All values below are estimates from a machine-learned model of what the named method would give, not calculations or measurements. Some random noise has been added.

ML-estimated HSE06 | the La-on-Si substitution next to a single Sc interstitial in SiGe (F-43m) | binding energy (neutral pair relative to its separate neutral parts, positive if bound) | 2.68 eV
The ML-estimated r2SCAN+rVV10 result for the impurity-modified work of separation of Cr(110) bonded to Ta-ended TaN(0001) (tungsten carbide structure) with a sheet density of 9.4e14 H atoms per cm² in between (remark: this method has passed no lab check, and failed one on pairs that react) is 3.5 J/m².
For one H atom in an interstitial position at the interface of Ge(001) with an overlayer of amorphous HfO2 (remark: an idealized interface; a learned potential made the glass), the interfacial segregation energy (energy at the preferred interface site, taking the semiconductor interior as zero) expected from ML-estimated r2SCAN is -2.4 eV.
Q: What is the ML-estimated HSE06 defect-pair binding energy (all species neutral, positive for attraction) for a complex of Co on the Ti sublattice and one Ge atom in place of a host Ti atom at nearest-neighbour separation in tetragonal SrTiO3? A: 0.3 eV.
The ML-estimated r2SCAN result for the interfacial work of separation of the Sb(0001)/Hf-ended HfB2(0001) (aluminium diboride structure) interface with Cr at an areal density of 4.9 nm^-2 (remark: not checked against measurements) is about 2.58 J/m².
Our ML-estimated r2SCAN estimate of the interfacial segregation energy for the Te_Ge substitutional defect where Zn meets Ge(001) (remark: an idealized interface) is -2.8 eV.
[ML-estimated HSE06] The binding energy (drop in energy from two distant neutral defects to one neutral pair) for the W_Ge substitutional defect paired with the Al_i defect at nearest-neighbour distance in germanium is 1.6 eV.
At the ML-estimated HSE06 level, the neutral complex binding energy for the 1NN complex of the Mg_Si substitutional defect with an interstitial Co atom in SiGe is 1.64 eV.
With exchange and correlation described by ML-estimated r2SCAN, the interface segregation energy (lowest-energy interface site minus semiconductor bulk site) for the Mo (bcc)/Si(111) heterointerface hosting the C_i defect (remark: an idealized interface) is about -2.6 eV.
At the ML-estimated HSE06 level, the binding energy for Ti on the Ge sublattice paired with substitutional Sn on the Ge site at nearest-neighbour distance in GeO2 (P42/mnm) (remark: all defects neutral) is 0.30 eV.
In ML-estimated HSE06, the pairwise binding energy associated with the Mn interstitial directly beside substitutional Re on the Si site in SiGe, ordered as zinc blende (the real alloy is random) (remark: all defects neutral) is 1.9 eV.
The ML-estimated r2SCAN+rVV10 number for the separation energy per unit area (after relaxation, impurity kept on the side that minimizes the energy) of In(101) on Ta-ended Ta2N(0001) (ε-Fe2N structure) with 0.85 ML of F trapped beneath the film (remark: this method has passed no lab check, and failed one on pairs that react) is 0.9 J/m2.
